{"formula": "amorphous hafnium titanium tantalum oxide (Ti/(Hf+Ti+Ta) = 0.23, Ta/(Hf+Ti+Ta) = 0.11)", "xc": "ML-r2SCAN+rVV10", "remark": "a learned potential made the glass", "formation energy [eV/atom]": -3.56}
{"formula": "a-Hf-H (37 at.% H, balance Hf, ρ = 2.084 g/cm³)", "xc": "ML-r2SCAN+rVV10", "remark": "a learned potential made the glass", "formation energy [eV/atom]": -0.31}